Within ML-r²SCAN+U, MnInNbO₆ (P1) is found to have a mh* of 4.2 m₀.

Rb₂PbTi₂O₆ (Imma) was studied in ML-DFT-r2SCAN, where its mh* equals 1.79 m₀.

AgYCr4S8 (F-43m) was studied in ML-DFT-r2SCAN, where its mh* equals 3.6 m₀.

Within ML-DFT-r2SCAN, Fr₂NaAsF₆ (Fm3̄m) is found to have a mh* of 6.4 m₀.

Within ML-DFT-r2SCAN, ZnAs₂ (Pna2₁) is found to have a mh* of 0.53 m₀.

Within ML-DFT-r2SCAN, Bi₂InO₄F (P2/m) is found to have a mh* of 1.45 m₀.

Within ML-r²SCAN+rVV10, Ca(NH₃)₂Cl₂ (R3̄m) is found to have a mh* of 2.43 m₀.

CaAl₂Se₄ (Fddd) was studied in ML-DFT-r2SCAN, where its mh* equals 0.91 m₀.

Ho₂H₃F₃ (P6₃/mcm) was studied in ML-r²SCAN+U+rVV10, where its mh* equals 0.62 m₀.

Within ML-r²SCAN+rVV10, LiNa3I4 (I-42m) is found to have a mh* of 2.51 m₀.

Within ML-r²SCAN+rVV10, YBr₂F (P4/n) is found to have a mh* of 1.73 m₀.

Within ML-r²SCAN+rVV10, K₂Pb₂AsP (P3m1) is found to have a mh* of 0.45 m₀.

Within ML-r²SCAN+rVV10, CaAg₂SnO₄ (I222) is found to have a mh* of 1.14 m₀.

Within ML-DFT-r2SCAN, Mg5Zn3O8 (P4/mmm) is found to have a mh* of 1.03 m₀.

AgGdTe2 (I-42d) was studied in ML-r²SCAN+rVV10, where its mh* equals 0.65 m₀.

TlMgAsCl₆ (P312) was studied in ML-r²SCAN+rVV10, where its mh* equals 1.32 m₀.

Within ML-r²SCAN+U, Rb₃Co₂F₉ (C2) is found to have a mh* of 42 m₀.

Within ML-HSE06 with spin-orbit coupling where it matters, averaged at 300 K, over all directions, Sr₂PrSbO₆ (Fm3̄m) (carriers: holes) is found to have a ⟨mh*⟩ (HSE06) of 2.07 m₀.

Rb₃Be₂ZnH₉ (P1) was studied in ML-DFT-r2SCAN, where its mh* equals 2.68 m₀.

Within ML-DFT-r2SCAN, TmYO₃ (C2) is found to have a mh* of 5.0 m₀.

Ge₃UO₇ (Cmcm) was studied in ML-r²SCAN+U, where its mh* equals 4.8 m₀.

Within ML-r²SCAN+U, PaAmWO₆ (P3̄1c) is found to have a mh* of 6.4 m₀.

Within ML-r²SCAN+U, Sr(VO)2(PO4)2·4H2O (I4/m) is found to have a mh* of 9.8 m₀.

Within ML-DFT-r2SCAN, K₂ThUN₄ (R3) is found to have a mh* of 1.77 m₀.